Estimated by a model fitted to DFT

ML-estimated r²SCAN+rVV10 predicts that cubic LaRh<sub>2</sub> (110) grown on tetragonal PdHg (101) has an ideal work of separation (W<sub>sep</sub>) of 2.5 J/m^2.